YPb2CoPo2Te2 (space group Pmmm), (010) surface
functional: ML-r2SCAN+rVV10
surface formation energy: 0.40 J/m2

Tl3CdIBr4 (space group C2/m), (40-1) surface
functional: ML-r2SCAN+rVV10
surface formation energy: 0.23 J/m2